We used a machine-learned model to estimate what the named method would give for every value below; these are not calculations or measurements. Some random noise has been added.

The interfacial segregation energy obtained with ML-predicted r²SCAN for the a-HfSiO4/Si (001) interface with boron on a host lattice site (remark: an idealized interface; a learned potential made the glass) is -0.49 eV.
For reference, the ML-predicted r²SCAN dopant segregation energy (positive if the dopant prefers the semiconductor interior to every interface site) for Os on Ge (110) with zinc on a host lattice site at the interface (remark: an idealized interface) is -1.5 eV.
When a Bi–Li defect pair (Bi_{S}–Li_{i}) in 2H-WS2 (P63/mmc) is treated with ML-predicted HSE06, the binding energy of the complex (> 0 is attractive) for neutral pair from neutral constituents is 1.0 eV.
For the binding energy (positive if they attract) (between neutral defects) of a boron–sodium defect pair (BHf–NaZr) in ordered Hf₀.₅Zr₀.₅O₂ (Pc, monoclinic, modeled as an ordered alloy), ML-predicted HSE06 yields -0.1 eV.
For a system consisting of a pair made of interstitial chlorine and selenium replacing sulfur in 2H-WS₂ (P6₃/mmc), the ML-predicted HSE06 complex binding energy for neutral defects (isolated defects minus complex) is 0.4 eV.
